Surrogate-model predictions

1. Pmmn Cu3Al(100)/P6_3/mmc MoTe2(0001) interface: ML-r²SCAN+rVV10 (remark: this method failed a lab check: work of separation) work per unit area to separate the interface into two free surfaces 0.8 J m⁻²
2. P42/nmc Nb4O5(201) on Pm-3m CoAl(111): ML-r²SCAN+rVV10 work per unit area to separate the interface into two free surfaces 3.1 J m⁻²
3. CuZn(110)/OsO2(101): ML-r²SCAN+rVV10 (remark: this method has passed no lab check, and failed one on pairs that react) reversible work per unit area to separate the interface into two free surfaces 1.9 J m⁻²
4. Zn(0001) on ZrN(110) (rock salt structure): ML-r²SCAN+rVV10 (remark: this method has passed no lab check, and failed one on pairs that react) reversible work per unit area to separate the interface into two free surfaces 2.2 J m⁻²